Surrogate-model predictions

formula	theory	work of separation W_sep [J/m²]
P63/mmc ZrNi3(10-10) on Fm-3m ThSe(100)	ML-estimated r2SCAN+rVV10	2.65